Machine-learning estimates, not calculations

| Formula | Space group | Case | Theory | Remark | E(0/-) - E_VBM [eV] |
|---|---|---|---|---|---|
| monoclinic ZrO2 | P2_1/c | (In_Zr–Zn_Zr) defect complex | surrogate HSE06 | shallow levels aren't counted | 0.94 |